Estimates for ideal, clean interfaces

We ran ML-r2SCAN+rVV10 on cubic ZrRh3(111) grown on tetragonal Ta2Ni(110) and found that its separation work is 5.53 J m-2. We ran ML-r2SCAN+rVV10 on I41/amd Zr9S2(001) on Pm-3n Mo3Ga(100) and found that its separation work is 4.6 J m-2. We ran ML-r2SCAN+rVV10 on triclinic HfZrO4(001) [baddeleyite (001)] grown on cubic CaO(100) and found that its separation work is 1.3 J m-2. When orthorhombic NiGe(101) grown on tetragonal CaGeN2(110) is calculated with ML-r2SCAN+rVV10 (remark: this method failed a lab check: work of separation), the separation work is 2.05 J m-2. We ran ML-r2SCAN+rVV10 on R-3m Bi(01-15) on P6/mmm CoSn(0001) and found that its separation work is 2 J m-2. When monoclinic NbSe3(001) grown on hexagonal NbGe2(10-10) is calculated with ML-r2SCAN+rVV10, the separation work is 1.59 J m-2. We ran ML-r2SCAN+rVV10 on hexagonal NdGa2(0001) grown on cubic TmTl(100) and found that its separation work is 2.62 J m-2. We ran ML-r2SCAN+rVV10 on cubic Ag(110) grown on rhombohedral NaHF2(01-12) (remark: this method failed a lab check: work of separation) and found that its separation work is 0.34 J m-2.